## Sr₃P₂O₈(0001) [R-3m]/BiAlO₃(11-20) [R3c] heterointerface
ML-r2SCAN+rVV10 with HSE06 band edges results
valence band offset E_v(film) − E_v(substrate): -0.32 eV

## NaSe₂S₃ [P-3m1, #164], (0001) surface plane
ML-r2SCAN+rVV10 results
VBM depth below vacuum: 5.36 eV